Surrogate-model predictions for real and hypothetical materials (not simulated directly):

Within ML-r2SCAN+rVV10 with HSE06 band edges, nickel monoaluminide (110) in contact with magnesium gallate (001) (spinel structure) is found to have a barrier height Φ<sub>Bn</sub> of 1.26 eV. Within ML-r2SCAN, a (100) slab of Co<sub>4</sub>AgPd<sub>4</sub>Pt [I4/m] is found to have a work function Φ of 4.52 eV. Hg<sub>3</sub>Fe<sub>4</sub>V<sub>6</sub>O<sub>24</sub> [P-1] was studied in ML-r2SCAN+U (remark: without LO-TO splitting), where its highest-frequency Γ mode without LO–TO splitting equals 959 cm-1. Hf<sub>2</sub>Be<sub>6</sub>SiN<sub>8</sub> [P2<sub>1</sub>/c] was studied in ML-r2SCAN, where its ε<sub>inf</sub> equals 5.86. Within ML-r2SCAN on a learned potential's paths, Sr vacancy (v<sub>Sr</sub>) diffusion in SrLaO(BO<sub>3</sub>) [Pnma] (ion charge: 2, path: the easiest) is found to have an E<sub>mig</sub> of 1.63 eV. Al<sub>4</sub>FeO<sub>7</sub> [I-4] was studied in ML-r2SCAN0, where its static dielectric constant ε<sub>0</sub> equals 5.92. Within ML-r2SCAN, CuIr<sub>3</sub>Si<sub>2</sub> [Imma] is found to have an estimated band gap of 0.00 eV. a Nb<sub>2</sub>Se(001) (C2/m) contact on copper antimony disulfide (001) (Pnma) was studied in ML-r2SCAN+rVV10 with HSE06 band edges (remark: this method failed a lab check), where its barrier height Φ<sub>Bn</sub> equals 0.52 eV.